ML-r²SCAN gives EuOHBr (P-1, #2) a bulk elastic modulus of 28 GPa.

ML-r²SCAN predicts that ordered In0.25Ga0.75N (P-4m2, #115) has a bulk elastic modulus of 179 GPa.

ML-r2SCAN+U predicts that Ti3Y2Cs2O10 (P-1, #2) has a bulk elastic modulus of 71 GPa.

ML-r²SCAN predicts that IrCu3Zr4 (Pmmm, #47) has a bulk elastic modulus of 140 GPa.

ML-r²SCAN gives In3Al4KCs2Sb8 (Cc, #9) a bulk elastic modulus of 33 GPa.

ML-r2SCAN+rVV10 predicts that C5H16ClN2O4PPd (P-1, #2) has a bulk elastic modulus of 16 GPa.

ML-r²SCAN gives HfTe3S3O14 (Cmce, #64) a bulk elastic modulus of 39 GPa.

ML-r2SCAN+rVV10 predicts that CuSrBaTe3 (C2/m, #12) has a bulk elastic modulus of 34 GPa.

ML-r2SCAN+rVV10 gives GaIn2Li3Te6 (F23, #196) a bulk elastic modulus of 28 GPa.

ML-r2SCAN+U gives Co3FeDy2P6O24 (P1, #1) a bulk elastic modulus of 121 GPa.

ML-r²SCAN gives RbGd3Nb3Cl3O16 (Pnnn) a bulk elastic modulus of 60 GPa.

ML-r²SCAN predicts that KCuAl2S4 (Pmn21) has a bulk elastic modulus of 50 GPa.

ML-r2SCAN+rVV10 gives Hf3PtS8 (R-3m, #166) a bulk elastic modulus of 38 GPa.

ML-r²SCAN gives In2Au7MnSb2 (I4/mmm, #139) a bulk elastic modulus of 88 GPa.

ML-r²SCAN predicts that Ca6Sr6Ba (P6/mmm, #191) has a bulk elastic modulus of 13 GPa.

ML-r²SCAN gives ordered Sc0.2In0.8N (I4/m, #87) a bulk elastic modulus of 187 GPa.